Surrogate-model predictions

AlAs (F-43m), Ni migration by the interstitial mechanism, zinc-blende, charge +2 | surrogate r²SCAN | migration barrier: 0.76 eV
monoclinic gallium(III) oxide, carbon–lithium complex (C(Ga)–Li(Ga)) | ML-estimated HSE06 (remark: shallow levels aren't counted) | (0/-1) charge transition level above the VBM: 1.57 eV
monoclinic zirconium dioxide, migration of the Ni(Zr)–V(Zr) pair, doubly negative | ML-r²SCAN | migration barrier: 3.04 eV
monoclinic hafnia, interstitial cobalt diffusion, singly positive | ML-predicted HSE06 | migration barrier: 3.04 eV
4H-silicon carbide, germanium–carbon complex (Ge(C)–C(i)) | ML-predicted HSE06 (remark: shallow levels aren't counted) | (0/-1) charge transition level above the VBM: 2.66 eV
zinc-blende boron arsenide, migration of the Hf(B)–V(B) pair, doubly negative | ML-estimated r²SCAN | migration barrier: 3.72 eV
diamond cubic Si (Fd-3m), interstitial H next to interstitial Si | surrogate HSE06 | binding energy (positive means attraction) for H(i)^+1 + Si(i)^0 -> (H(i)-Si(i))^+1: 2.53 eV
wurtzite gallium(III) nitride, sulfur–vacancy complex (S(N)–V(Ga)) | estimated HSE06 | binding energy (positive means attraction) for S(N)^+1 + V(Ga)^-3 -> (S(N)-V(Ga))^-2: 2.9 eV
theta-aluminum oxide, magnesium–zinc complex (Mg(Al)–Zn(Al)) | ML-predicted HSE06 | binding energy (positive means attraction) for Fermi level at the conduction band minimum: -0.53 eV
zinc-blende gallium(III) arsenide, sodium–oxygen complex (Na(Ga)–O(As)) | ML-estimated HSE06 | binding energy (positive means attraction) for Na(Ga)^-1 + O(As)^+1 -> (Na(Ga)-O(As))^0: 1.82 eV
CuAu-I ordered In0.5Ga0.5As, barium–zirconium complex (Ba(In)–Zr(Ga)), an ordered alloy | surrogate HSE06 | binding energy (positive means attraction) for Ba(In)^-1 + Zr(Ga)^+1 -> (Ba(In)-Zr(Ga))^0: 0.25 eV
diamond (carbon), hafnium–indium complex (Hf(C)–In(C)) | surrogate HSE06 | binding energy (positive means attraction) for Hf(C)^0 + In(C)^-1 -> (Hf(C)-In(C))^-1: -0.48 eV
zinc-blende InP (F-43m), Ga on P's site next to a vacancy of P | ML-HSE06 (remark: shallow levels aren't counted) | (+2/+1) charge transition level above the VBM: 0.33 eV
low quartz (silicon dioxide), fluorine–oxygen complex (F(O)–O(i)) | ML-HSE06 (remark: shallow levels aren't counted) | (0/-1) charge transition level above the VBM: 2.4 eV
rutile germania (P4_2/mnm, #136), arsenic–iron complex (As(O)–Fe(i)) | ML-estimated HSE06 | binding energy (positive means attraction) for As(O)^0 + Fe(i)^+1 -> (As(O)-Fe(i))^+1: 1.29 eV
rhombohedral yttrium oxyfluoride, migration of the Na(Y)–V(Y) pair, net charge -5 | ML-r²SCAN | migration barrier: 2.72 eV
BN (F-43m), Ga on B's site next to Mo on B's site | ML-HSE06 | binding energy (positive means attraction) for Ga(B)^0 + Mo(B)^-1 -> (Ga(B)-Mo(B))^-1: 0.59 eV
GaP (F-43m), N migration by the vacancy mechanism, zinc-blende, on P's site, paired with a vacancy of P, charge +1 | ML-estimated r²SCAN | migration barrier: 2.75 eV
TeZn, B replacing Zn adjacent to Sn replacing Zn | surrogate HSE06 | binding energy (positive means attraction) for B(Zn)^+1 + Sn(Zn)^+2 -> (B(Zn)-Sn(Zn))^+3: -0.37 eV
rutile stannic oxide (P4_2/mnm, #136), boron–tungsten complex (B(Sn)–W(Sn)) | ML-predicted HSE06 | binding energy (positive means attraction) for B(Sn)^0 + W(Sn)^+2 -> (B(Sn)-W(Sn))^+2: 0.58 eV
wurtzite aluminum nitride (P6_3mc, #186), phosphorus–vacancy complex (P(N)–V(N)) | ML-estimated HSE06 | binding energy (positive means attraction) for P(N)^0 + V(N)^+1 -> (P(N)-V(N))^+1: 0.39 eV
rhombohedral LAO, hafnium–lithium complex (Hf(La)–Li(Al)) | estimated HSE06 | binding energy (positive means attraction) for neutral defects: 4.57 eV
hexagonal lanthana (P-3m1, #164), cadmium–hafnium complex (Cd(La)–Hf(La)) | ML-predicted HSE06 | binding energy (positive means attraction) for Cd(La)^-1 + Hf(La)^+1 -> (Cd(La)-Hf(La))^0: 0.42 eV
β-silicon nitride, interstitial iodine diffusion, singly negative | estimated r²SCAN | migration barrier: 0.13 eV
anatase (titania), beryllium–copper complex (Be(i)–Cu(i)) | ML-HSE06 | binding energy (positive means attraction) for Be(i)^+2 + Cu(i)^+3 -> (Be(i)-Cu(i))^+5: -0.42 eV
monoclinic IGZO (InGaZnO4) (P2/m, #10), calcium–silicon complex (Ca(In)–Si(O)), an ordered alloy | ML-estimated HSE06 (remark: shallow levels aren't counted) | (+3/+1) charge transition level below the CBM: 1.11 eV
cubic magnesia (MgO) (Fm-3m, #225), strontium–vacancy complex (Sr(Mg)–V(Mg)) | estimated HSE06 (remark: shallow levels aren't counted) | (+1/0) charge transition level above the VBM: 0.45 eV
monoclinic ordered Hf0.5Zr0.5O2 (Pc, #7), gallium–zinc complex (Ga(Hf)–Zn(Zr)), an ordered alloy | ML-HSE06 (remark: shallow levels aren't counted) | (+1/0) charge transition level above the VBM: 0.63 eV
sinoite (disilicon dinitride oxide), fluorine–yttrium complex (F(O)–Y(Si)) | surrogate HSE06 | binding energy (positive means attraction) for F(O)^-1 + Y(Si)^-1 -> (F(O)-Y(Si))^-2: 0.21 eV
Cu2O (Pn-3m), vacancy of O next to interstitial Ni | ML-estimated HSE06 (remark: shallow levels aren't counted) | (+2/+1) charge transition level above the VBM: 0.27 eV
bixbyite indium(III) oxide, chlorine–tantalum complex (Cl(O)–Ta(In)) | ML-predicted HSE06 | binding energy (positive means attraction) for Cl(O)^+1 + Ta(In)^+2 -> (Cl(O)-Ta(In))^+3: -0.98 eV